formula, symmetry, case, method, remark, result
amorphous Si47K27Na19B7 oxide, -, -, ML-r2SCAN, a learned potential made the glass, static k value 5.90
CsTlBi6Te4, "C2, no. 5", -, ML-r2SCAN+rVV10, -, E_f -0.29 eV atom⁻¹
melt-quenched amorphous 40.8Ta2O5–46.5ZrO2–12.7BaO (mol%), -, -, ML-r2SCAN+rVV10, a learned potential made the glass, E-modulus 97 GPa
Cs11SnRh3F22, Pm, -, ML-r2SCAN, without LO-TO splitting, maximum zone-center phonon frequency (no LO-TO splitting) 546 cm-1
a-Zr65B29Zn6, -, -, ML-r2SCAN, a learned potential made the glass; the modulus is about 15% above a fully relaxed glass's, E-modulus 107 GPa
LuTiO3Cl(001) surface, "C2/m, no. 12", from the bulk band edges, ML-r2SCAN, -, ionisation energy 7.85 eV
AuSn in contact with Ga2AsP(001), -, -, ML-r2SCAN, -, interface energy 0.72 J/m^2
melt-quenched amorphous In25As14Te61, -, -, ML-r2SCAN+rVV10, a learned potential made the glass, energy of formation -0.15 eV atom⁻¹